Neural-network predictions for known or invented materials (not first-principles results):

We ran ML-PBEsol with spin–orbit coupling on Gd4Ir7Ge6 (Im-3m) and found that its phonon-limited resistivity at 300 K is 51 μΩ cm.